ML-r2SCAN predicts that Sr₅Ir₄Pd (space group Immm) has a ν of 0.321.

ML-r2SCAN predicts that amorphous B₃₃Ta₇W₁₅Zr₄₅ (remark: a learned potential made the glass) has a mean coordination number of 11.4.

ML-r2SCAN gives ZrOs₆Ga₅ (space group Cmmm) a lowest bulk plasmon energy of 21.8 eV.

ML-r2SCAN gives Ca3Zn2In6Co16 (space group Cmmm) an ε_2 at 1.5 eV excluding the intraband (Drude) term of 24.5.